Output of a DFT surrogate for possibly hypothetical materials:

[ML-DFT (r2SCAN)] SnGa7 (space group Fm-3m): ωp = 9.83 eV
[ML-DFT (r2SCAN)] Rh2TiSi3 (space group C2/m): ωp = 2.77 eV